Surrogate-model predictions (not calculations)

With ML-r²SCAN, we obtain for tetragonal BiLa3O2 (space group I4/mmm, no. 139) an intrinsic resistivity at 300 K of 53 uOhm cm.
With ML-r²SCAN, we obtain for tetragonal Cu2Ga2Tb (space group P4/nmm, no. 129) an intrinsic resistivity at 300 K of 17.9 uOhm cm.
With ML-r²SCAN, we obtain for tetragonal AgAu6V (space group P4/mmm, no. 123) an intrinsic resistivity at 300 K of 28.1 uOhm cm.
With ML-r²SCAN, we obtain for Ir3Zn2Ga2 (space group R-3m) an intrinsic resistivity at 300 K of 18.6 uOhm cm.